Approximate values from a learned model for materials that may not exist (not calculations).

[ML-hybrid DFT (HSE06)] Mn4BeF13 in P-1, triclinic: estimated band gap = 1.70 eV
[ML-hybrid DFT (HSE06)] Rh3AuGe in Pm-3m, cubic: estimated band gap = 0.00 eV
[ML-hybrid DFT (HSE06)] PbB10N2H8Br2 in C2/m: estimated band gap = 3.90 eV
[ML-hybrid DFT (HSE06)] SrB2Se3S3 in C2/m, monoclinic: estimated band gap = 2.48 eV
[ML-evGW0] B5As3N2 in C2, monoclinic: estimated band gap = 2.09 eV
[ML-hybrid DFT (HSE06)] La5N4F in Immm, orthorhombic: estimated band gap = 0.00 eV
[ML-G0W0 with spin-orbit coupling] Cs2AgVTe4 in Fddd: estimated band gap = 1.61 eV
[ML-GW (G₀W₀@r2SCAN)] Zr6Ta2As5Ag3Sn6Al2 in I-43m, cubic: estimated band gap = 0.55 eV
[ML-hybrid DFT (HSE06)] CsTlTe3RuBr7 in P31c, trigonal: estimated band gap = 1.23 eV
[ML-hybrid DFT (HSE06)] Ba6Yb6ScO12 in P63/mmc, hexagonal: estimated band gap = 0.00 eV
[ML-DD-r2SCANH with spin-orbit coupling] MgGe2O5 in Cmcm, orthorhombic: estimated band gap = 6.07 eV
[ML-hybrid DFT (HSE06)] KNa4LiAlAs3 in Pmm2, orthorhombic: estimated band gap = 1.25 eV
[ML-hybrid DFT (HSE06)] Bi2NiO2Se2 in P-4m2, tetragonal: estimated band gap = 1.00 eV
[an ML model of an optimally tuned hybrid with spin-orbit coupling] C7H16AgB11N4 in P-1: estimated band gap = 6.30 eV
[ML-hybrid DFT (HSE06)] Sr24Hf3ZrO32 in Pm-3m, cubic: estimated band gap = 4.91 eV
[ML-hybrid DFT (HSE06)] Li2CdSi2O6 in P-42m, tetragonal: estimated band gap = 5.15 eV